Surrogate-model predictions

{"compound": "θ-Al2O3", "system": "1NN complex of substitutional Mo on the Al site with one C atom in place of a host O atom", "method": "ML-predicted HSE06", "binding energy evaluated at mid-gap [eV]": 1.67}
{"compound": "alpha-quartz SiO2", "system": "Li_Si substitutional defect in the first coordination shell of F on the O sublattice", "method": "surrogate HSE06", "energy lowering upon pairing, F_O(+1) + Li_Si(-3) → F_O–Li_Si(-2) [eV]": 4.87}
{"compound": "wurtzite ZnO", "system": "first-neighbour pair formed by one S atom in place of a host O atom and C substituting for Zn", "method": "ML-predicted HSE06", "energy released by the reaction C_Zn(+2) + S_O(0) → C_Zn–S_O(+2) [eV]": 0.81}
{"compound": "silicon", "system": "Sb-on-Si substitution and the Zn-on-Si substitution on neighbouring sites", "method": "estimated HSE06", "energy released by the reaction Sb_Si(+1) + Zn_Si(-2) → Sb_Si–Zn_Si(-1) [eV]": 1.2}
{"compound": "germanium", "system": "C on Ge's site next to interstitial Na", "method": "estimated HSE06", "defect-pair binding energy for C_Ge(0) + Na_i(+1) → C_Ge–Na_i(+1) [eV]": -0.13}
{"compound": "polar orthorhombic HfO2", "system": "nearest-neighbor pair of a Sr_Hf substitution and As on the O site", "method": "surrogate HSE06", "binding energy (positive if they attract) (As_O(+5) + Sr_Hf(-2) → As_O–Sr_Hf(+3)) [eV]": 2.76}
{"compound": "4H-SiC", "system": "first-neighbour pair formed by the K_i defect and Ti occupying one Si site", "method": "ML-predicted HSE06", "binding energy of the neutral pair [eV]": 1.09}
{"compound": "In0.5Ga0.5As, with In and Ga in alternate (001) planes (the real alloy is mostly random)", "system": "Re_In-Na_i complex", "method": "ML-HSE06", "charge-conserving binding energy for Re_In(+1) + Na_i(+1) → Re_In–Na_i(+2) [eV]": -0.21}
{"compound": "C", "space_group": "Fd-3m", "system": "Bi at a site normally held by C adjacent to substitutional Sn on the C site", "method": "ML-estimated HSE06", "complex binding energy, Bi_C(0) + Sn_C(0) → Bi_C–Sn_C(0) [eV]": -1.32}
{"compound": "InGaZnO4", "space_group": "P2/m", "system": "1NN complex of the Mn interstitial with Sc at a site normally held by Zn, an ordered alloy", "method": "ML-HSE06", "fixed-charge binding energy for Sc_Zn(+1) + Mn_i(+1) → Sc_Zn–Mn_i(+2) [eV]": -0.24}
{"compound": "h-BN", "space_group": "P63/mmc", "system": "Ag_B substitutional defect in the first coordination shell of Lu at a site normally held by B", "method": "ML-predicted HSE06", "equilibrium binding energy at the valence band's top [eV]": 1.1}
{"compound": "monoclinic ZrO2", "system": "Te on O's site next to interstitial Li", "method": "surrogate HSE06", "binding energy (positive if they attract) (Te_O(+2) + Li_i(+1) → Te_O–Li_i(+3)) [eV]": 0.08}
{"compound": "rhombohedral LaAlO3", "space_group": "R-3c", "system": "substitutional Sr on the La sublattice next to a Ni_i interstitial", "method": "ML-predicted HSE06", "complex binding energy for total charge +2 [eV]": 0.8}
{"compound": "rutile (TiO2)", "system": "Sn at a Ti site paired with substitutional Sr on the Ti sublattice", "method": "ML-predicted HSE06", "complex binding energy, Sn_Ti(0) + Sr_Ti(0) → Sn_Ti–Sr_Ti(0) [eV]": 0.03}
{"compound": "bixbyite In2O3", "system": "first-neighbour pair formed by the Mo-on-In substitution and the Br-on-O substitution", "method": "surrogate HSE06", "binding energy (attraction positive) for Br_O(+1) + Mo_In(+1) → Br_O–Mo_In(+2) [eV]": -0.34}
{"compound": "wurtzite AlN", "space_group": "P63mc", "system": "Si atom occupying an Al site beside As on the N site", "method": "surrogate HSE06", "fixed-charge binding energy (q = -1) [eV]": 1.28}
{"compound": "molybdenite (MoS2)", "space_group": "P63/mmc", "system": "Nb on Mo's site next to W on Mo's site", "method": "estimated HSE06", "binding energy of the neutral pair [eV]": -0.13}